Values estimated by a neural network for real and hypothetical materials.

Calculations on amorphous Si81Mg12Nb7 oxide with ML-HSE06 hybrid DFT (remark: a learned potential made the glass) yield a predicted gap with tail states of 4.8 eV.